Formula	Space group	Theory	Result
MgHgSi2P4	I-4, no. 82	ML-r2SCAN, quasi-harmonic to first order	r2SCAN-calculated average linear thermal expansivity at T = 300 K 5 ppm/K
Ta6Mg7	R-3m, no. 166	ML-r2SCAN meta-GGA	mean linear CTE at 300 K 10 ppm/K
SrSi	Cmcm, no. 63	ML-r2SCAN meta-GGA	mean linear CTE at 300 K 14 ppm/K
HfSi6	Pmn2_1, no. 31	ML-r2SCAN, quasi-harmonic to first order	r2SCAN-calculated average linear thermal expansivity at T = 300 K 6 ppm/K